Values estimated by a neural network (not simulated directly).

We ran ML-r²SCAN on NaYP4O12 (P21/c, no. 14) and found that its ΔE to next CB is 0.52 eV.
We ran ML-r²SCAN on CdAlCl4 (I41/a) and found that its ΔE to next CB is 1.16 eV.